1. BaAs4In2Al [R-3m]: ML-r2SCAN meta-GGA reflectance (633 nm) 32 %
2. thio-LISICON Li4GeS4: ML-r2SCAN meta-GGA highest phonon frequency 481 cm-1
3. Co5YAs2 [Immm]: ML-r2SCAN meta-GGA width of hyperbolic range 0.00 eV
4. Ga4Sc4MnHg3S16 [P-42m]: ML-r2SCAN meta-GGA lead of parallel spins over the best other order -6 meV per magnetic atom
5. AsSeN2 [P1]: ML-r2SCAN+rVV10 and r2SCAN largest longitudinal e 0.4 C/m²
6. Sc18Ta7Ge6B2Ru3 [P-62m]: ML-r2SCAN meta-GGA interband ε2 (3 eV) 14
7. CuPd5Nb2 [P4/mmm]: ML-r2SCAN meta-GGA density 11 g/cm³
8. ThTl3 [P-4m2]: ML-r2SCAN meta-GGA plasmonic quality −ε1/ε2 at 633 nm 0.7